formula, theory, interfacial energy [J m-2]
Cr3Ga/GaP(110), ML-r2SCAN, 1.51
RuAl/Cd2SeTe(001), ML-r2SCAN, 0.94
YIr2 on 4H-SiC(000-1), ML-r2SCAN, 1.21
ScNi2Ga/GaN(10-10), ML-r2SCAN, 0.27
MoPt2Si3 on ZnS(110), ML-r2SCAN, 1.21
HfH2/CdTe(001), ML-r2SCAN, 0.72
Mo2S3 on GaAs(110), ML-r2SCAN, 0.61
V3Si on AlGaN2(000-1), ML-r2SCAN, 0.73
ZrC/H-terminated diamond(111), ML-r2SCAN, 0.77
HfNi2Si2 on ZnO(000-1), ML-r2SCAN, -1.83
YIr2/AlN(10-10), ML-r2SCAN, 1.91
ZrTe3/InGaAs2(001), ML-r2SCAN, 0.41